Sr2Al2Zn7F in I4mm
functional: ML-r²SCAN
interband ε_2 at 5 eV: 4.02

Bi3In6Y4Sb2Te5 in P2/m
functional: ML-r2SCAN+rVV10
interband ε_2 at 5 eV: 7.39

Sc2Ni6Al in P-3m1
functional: ML-r²SCAN
interband ε_2 at 5 eV: 6.54

Ni6Ca3Sb4P2 in Immm
functional: ML-r²SCAN
interband ε_2 at 5 eV: 7.65

GaPd5Y in P4/mmm
functional: ML-r²SCAN
interband ε_2 at 5 eV: 7.66

Rh2Ir2Al4Sc2Zr7 in P1
functional: ML-r²SCAN
interband ε_2 at 5 eV: 9.8

Ir2ZrSr4Ba4 in P-3
functional: ML-r²SCAN
interband ε_2 at 5 eV: 2.22

TaCo4Mg3 in I4/mmm
functional: ML-r²SCAN
interband ε_2 at 5 eV: 7.98